Machine-learning estimates, not calculations

polar orthorhombic HfO2, B on Hf's site next to Ti on Hf's site; surrogate HSE06; fixed-charge binding energy (q = -1) 0.41 eV
θ-Al2O3 (space group C2/m), first-neighbour pair formed by one B atom in place of a host Al atom and a vacant Al site; ML-predicted HSE06; equilibrium binding energy at mid-gap 0.22 eV
4H-SiC (space group P63mc), Mg_Si-N_i pair; estimated HSE06; binding energy (positive if they attract) (Mg_Si(-1) + N_i(+1) → Mg_Si–N_i(0)) 2.12 eV